Machine-learning estimates, not calculations

We ran surrogate r2SCAN+rVV10 on Pm-3m Ni3Ge(111) on P-3m1 La2O3(0001) (remark: this method failed a lab check: work of separation) and found that its work per unit area to separate the interface into two free surfaces is 1.18 J/m².
When Pm-3m Pd3Sn(111) on P-3m1 PtSe2(0001) is calculated with surrogate r2SCAN+rVV10, the work per unit area to separate the interface into two free surfaces is 1.14 J/m².
When Pt3Sn(111) on NaCl(001) (rock salt structure) is calculated with surrogate r2SCAN+rVV10 (remark: this method failed a lab check: a work of adhesion's change between two substrates), the reversible work per unit area to separate the interface into two free surfaces is 0.39 J/m².
When TaMoN(001) on top of cubic HfO2(111) is calculated with surrogate r2SCAN+rVV10 (remark: this method failed a lab check: work of separation), the work per unit area to separate the interface into two free surfaces is 1.7 J/m².
When PdSb2(110) on top of cubic TaN(100) is calculated with surrogate r2SCAN+rVV10, the work per unit area to separate the interface into two free surfaces is 1.7 J/m².
When BaCO3(001) on top of GaS(0001) is calculated with surrogate r2SCAN+rVV10, the work per unit area to separate the interface into two free surfaces is 0.25 J/m².
We ran surrogate r2SCAN+rVV10 on Pd(100) on top of V3Ge(110) and found that its work per unit area to separate the interface into two free surfaces is 5.28 J/m².
When Mo2C(101) on top of Ti(10-10) is calculated with surrogate r2SCAN+rVV10, the work per unit area to separate the interface into two free surfaces is 5.34 J/m².
We ran surrogate r2SCAN+rVV10 on Nb2Se3(10-1) on top of Mo3Te4(10-11) and found that its work per unit area to separate the interface into two free surfaces is 0.39 J/m².
We ran surrogate r2SCAN+rVV10 on the Au(001)/NbSi2(11−21) interface (remark: this method has passed no lab check, and failed one on pairs that react) and found that its reversible work per unit area to separate the interface into two free surfaces is 2.72 J/m².
We ran surrogate r2SCAN+rVV10 on P4/nmm SrHBr(001) on Pa-3 PtAs2(100) and found that its work per unit area to separate the interface into two free surfaces is 0.53 J/m².
When SrBi2Ta2O9(100) on top of ZnSe(100) is calculated with surrogate r2SCAN+rVV10, the work per unit area to separate the interface into two free surfaces is 1.3 J/m².
We ran surrogate r2SCAN+rVV10 on Pd3S(110) on top of CuGaS2(110) (remark: this method failed a lab check: work of separation) and found that its work per unit area to separate the interface into two free surfaces is 1.38 J/m².
We ran surrogate r2SCAN+rVV10 on MnIr(112) on top of NaTmS2(10-14) (remark: this method failed a lab check: work of separation) and found that its work per unit area to separate the interface into two free surfaces is 1.83 J/m².
We ran surrogate r2SCAN+rVV10 on Ag(111) on SnO(001) (litharge structure) (remark: this method failed a lab check: a work of adhesion's change between two substrates) and found that its reversible work per unit area to separate the interface into two free surfaces is 0.89 J/m².
We ran surrogate r2SCAN+rVV10 on R-3m KPrS2(10-14) on F-43m LiAlGe(110) and found that its work per unit area to separate the interface into two free surfaces is 0.7 J/m².
When ZrSi2(021) on top of ThRh3(110) is calculated with surrogate r2SCAN+rVV10, the work per unit area to separate the interface into two free surfaces is 4.55 J/m².
When Bi(0001) on top of SrBi2Ta2O9(100) is calculated with surrogate r2SCAN+rVV10 (remark: this method failed a lab check: work of separation), the work per unit area to separate the interface into two free surfaces is 0.42 J/m².
We ran surrogate r2SCAN+rVV10 on LiZn(111) on top of cubic La(111) and found that its work per unit area to separate the interface into two free surfaces is 1.45 J/m².
When BaMoO4(001) on top of NaHoS2(10-14) is calculated with surrogate r2SCAN+rVV10, the work per unit area to separate the interface into two free surfaces is 0.78 J/m².
We ran surrogate r2SCAN+rVV10 on Nb(110) on top of LaSeF(10-10) (remark: this method failed a lab check: work of separation) and found that its work per unit area to separate the interface into two free surfaces is 0.79 J/m².
When Pna21 CdP2(100) on Pnma SnS(100) is calculated with surrogate r2SCAN+rVV10, the work per unit area to separate the interface into two free surfaces is 0.43 J/m².
When P-3m1 NiTe2(0001) on R-3m PdCoO2(01-12) is calculated with surrogate r2SCAN+rVV10, the work per unit area to separate the interface into two free surfaces is 0.96 J/m².
We ran surrogate r2SCAN+rVV10 on Im-3m W(110) on Pm-3m SrTiO3(100) (remark: this method failed a lab check: work of separation) and found that its work per unit area to separate the interface into two free surfaces is 2.19 J/m².
When Fm-3m Ag(110) on P6/mmm MgB2(0001) is calculated with surrogate r2SCAN+rVV10, the work per unit area to separate the interface into two free surfaces is 2.44 J/m².
We ran surrogate r2SCAN+rVV10 on I4/mcm Ta2Ni(101) on I-42d CuGaS2(101) (remark: this method failed a lab check: work of separation) and found that its work per unit area to separate the interface into two free surfaces is 2.88 J/m².
We ran surrogate r2SCAN+rVV10 on Fd-3m CoCr2O4(100) on Fm-3m AgBr(100) and found that its work per unit area to separate the interface into two free surfaces is 0.84 J/m².
When SrN6(001) on top of TlAsS2(001) is calculated with surrogate r2SCAN+rVV10, the work per unit area to separate the interface into two free surfaces is 0.26 J/m².
When I41/amd Sn(110) on R-3m RbLuO2(0001) is calculated with surrogate r2SCAN+rVV10 (remark: this method failed a lab check: work of separation), the work per unit area to separate the interface into two free surfaces is 0.38 J/m².
When Pnma YAlO3(110) on F-43m BN(111)A is calculated with surrogate r2SCAN+rVV10, the work per unit area to separate the interface into two free surfaces is 2.71 J/m².
We ran surrogate r2SCAN+rVV10 on WC(10-10) on top of LaFeO3(100) (remark: this method failed a lab check: work of separation) and found that its work per unit area to separate the interface into two free surfaces is 1.35 J/m².
We ran surrogate r2SCAN+rVV10 on TaB2(10-11) on top of NbRh3(110) and found that its work per unit area to separate the interface into two free surfaces is 4.2 J/m².